According to ML-r2SCAN with HSE06 band edges, yttrium substituting for calcium in Li3Ca2PaSe6 in C2/m (optimal growth conditions for forming the defect) (remark: further charges may be stable) has a formation energy with Fermi level in mid gap of -0.5 eV.
According to ML-r2SCAN, a-Si0.83Mg0.17OxNy (N/(N+O) = 0.06) (remark: a learned potential made the glass) has a formation energy of -2.8 eV/atom.
At the ML-HSE06 level, Pr2NiZrO6 in P21/c (remark: 4f levels left out) shows a predicted band gap of 5.1 eV.
At the ML-HSE06+SOC level, the Mg0.25Cd0.75Se/Hg0.0625Cd0.75Mg0.1875Se heterojunction, (001) orientation, at the in-plane lattice constant of InP (remark: this method failed a lab check) shows a hole barrier from the first layer into the second of -0.1 eV.
According to ML-r2SCAN, LaInCu2 in R-3m has a predicted band gap of 0.0 eV.
At the ML-r2SCAN level, BaLu2Zn2O6 in Pnma shows a formation energy of -2.9 eV per atom.
According to ML-r2SCAN, Ta2B/InP(001) has an interface energy of 0.7 J/m².
At the ML-r2SCAN+rVV10 with HSE06 band edges level, Fe(110) on KCl(001) (rock salt structure) shows an electron barrier of 2.3 eV.
According to ML-r2SCAN with HSE06 band edges, Ga/ZnO(10-10) (remark: this method failed a lab check) has an electron barrier of -0.2 eV.
According to ML-r2SCAN+U, a (041)-oriented surface of CrMoF7 in Cmcm has an ionization energy of 7.2 eV.
At the ML-HSE06+SOC level, the In0.5Ga0.5P0.125Sb0.875/Ga0.25In0.75P heterojunction, (110) orientation, at the in-plane lattice constant of InP (remark: this method failed a lab check) shows a hole barrier from the first layer into the second of 1.3 eV.
According to ML-r2SCAN, SN2 in P6/mmm has a mean linear thermal expansion at 300 K of 19 ppm/K.
According to an ML model of a dielectric-dependent hybrid+SOC, Ba0.5Sr0.5ZrO3/KTaO3 on GdScO3(001) (remark: this method failed a lab check) has a hole barrier from the first layer into the second of -0.1 eV.
At the ML-r2SCAN+rVV10 with HSE06 band edges level, Nb(110)/ZnGa2O4(001) shows an electron barrier of 0.3 eV.
At the ML-r2SCAN level, amorphous Zr58Y42 (remark: a learned potential made the glass) shows a density of 5.5 g/cm³.
According to ML-r2SCAN+rVV10, a-Si–C–H (44 at.% Si, 51 at.% C and 5 at.% H, 2.305 g/cc) (remark: a learned potential made the glass) has a formation energy of 0.3 eV/atom.